Rough figures, taken from calculations and perturbed at random

1. zinc-blende GaSb, W on interstitial sites [0]: approximate r2SCAN (remark: At the highest saddle the closed shell isn't the lowest electronic state; If the spin changes on the way, to 2 unpaired electrons, the barrier in r2SCAN in the smaller cell could be as low as 1.24 eV; In r2SCAN, in the smaller cell, this record's own spin lies at only 1.50 eV at the highest saddle of the path with 2 unpaired electrons; If the spin changes on the way, to 4 unpaired electrons, the barrier in HSE06 could be as low as 1.10 eV) migration barrier (in all three dimensions) 2.04 eV